# Surrogate-model predictions for possibly hypothetical materials (not calculations)

Within ML-r2SCAN meta-GGA, Zr5Fe4Al [P4/m] is found to have an electronic density of states at the Fermi level N(EF) of 0.67 per eV per atom.
Within ML-r2SCAN meta-GGA, ScCa4Cs4P2O13 [P4/nbm] is found to have an electronic density of states at the Fermi level N(EF) of 0.317 per eV per atom.
Fe2Ti6P [P21/c] was studied in ML-r2SCAN meta-GGA, where its electronic density of states at the Fermi level N(EF) equals 0.70 per eV per atom.
Bi2Pd3Ta3 [P-1] was studied in ML-r2SCAN+rVV10, where its electronic density of states at the Fermi level N(EF) equals 0.602 per eV per atom.
SnRh3P [Pm-3m] was studied in ML-r2SCAN meta-GGA, where its electronic density of states at the Fermi level N(EF) equals 0.466 per eV per atom.
Within ML-r2SCAN meta-GGA, U2MnNiP8Ru12 [Pmm2] is found to have an electronic density of states at the Fermi level N(EF) of 0.426 per eV per atom.
Within ML-r2SCAN meta-GGA, ZnMn2O4 [Fd-3m] is found to have an electronic density of states at the Fermi level N(EF) of 0.296 per eV per atom.
Within ML-r2SCAN+rVV10, Cu4TiAs2P2 [P2/m] is found to have an electronic density of states at the Fermi level N(EF) of 0.318 per eV per atom.
GaZn [Cmcm] was studied in ML-r2SCAN meta-GGA, where its electronic density of states at the Fermi level N(EF) equals 0.281 per eV per atom.
Within ML-r2SCAN meta-GGA, Al4Rh3Mn [Pmmm] is found to have an electronic density of states at the Fermi level N(EF) of 0.292 per eV per atom.
Within ML-r2SCAN meta-GGA, Tl2AsPIr10 [P-1] is found to have an electronic density of states at the Fermi level N(EF) of 0.66 per eV per atom.
Within ML-r2SCAN meta-GGA, Sr3PaPu2N6 [C2/m] is found to have an electronic density of states at the Fermi level N(EF) of 0.379 per eV per atom.
Within ML-r2SCAN meta-GGA, WNb3C [Cm] is found to have an electronic density of states at the Fermi level N(EF) of 0.458 per eV per atom.
Pt2Pd3 [I4/mmm] was studied in ML-r2SCAN meta-GGA, where its electronic density of states at the Fermi level N(EF) equals 1.52 per eV per atom.
Within ML-r2SCAN meta-GGA, CuPtNb [P-6m2] is found to have an electronic density of states at the Fermi level N(EF) of 0.66 per eV per atom.
GaCu2MgLi3Si [P-4m2] was studied in ML-r2SCAN meta-GGA, where its electronic density of states at the Fermi level N(EF) equals 0.245 per eV per atom.